Yb5Ir3 (P4/ncc)
functional: ML-r2SCAN meta-GGA
D(E_F): 1.42 per eV per atom

ScPt4Al8 (I4/mmm)
functional: ML-r2SCAN meta-GGA
D(E_F): 0.282 per eV per atom

La2Ti9Mn2In3C5 (Cmcm)
functional: ML-r2SCAN meta-GGA
D(E_F): 0.440 per eV per atom

CoNi2 (Immm)
functional: ML-r2SCAN meta-GGA
D(E_F): 0.77 per eV per atom

HfRh2Te6 (C2/m)
functional: ML-r2SCAN+rVV10
D(E_F): 0.383 per eV per atom

HfMgZn2Si3Pt3 (Cm)
functional: ML-r2SCAN meta-GGA
D(E_F): 0.260 per eV per atom

Rb3ScCr2NiTe7 (Pmm2)
functional: ML-r2SCAN+rVV10
D(E_F): 0.217 per eV per atom

MoAlIr6 (P4/mmm)
functional: ML-r2SCAN meta-GGA
D(E_F): 0.419 per eV per atom

NiFe3Te8 (R-3m)
functional: ML-r2SCAN+rVV10
D(E_F): 0.517 per eV per atom

Sr3Ca2Cd6AgGe (Fm-3m)
functional: ML-r2SCAN meta-GGA
D(E_F): 0.450 per eV per atom

ZnNb4S8 (R-3m)
functional: ML-r2SCAN meta-GGA
D(E_F): 0.475 per eV per atom

HoRh3Ir (Pm-3m)
functional: ML-r2SCAN meta-GGA
D(E_F): 0.99 per eV per atom

Ca3Si4 (Immm)
functional: ML-r2SCAN meta-GGA
D(E_F): 0.448 per eV per atom

Au3InBi (P2_1/m)
functional: ML-r2SCAN meta-GGA
D(E_F): 0.337 per eV per atom

Ca35TiSnPd8Rh28 (Fm-3m)
functional: ML-r2SCAN meta-GGA
D(E_F): 0.440 per eV per atom

Au6Ir2Si (P-3m1)
functional: ML-r2SCAN meta-GGA
D(E_F): 0.344 per eV per atom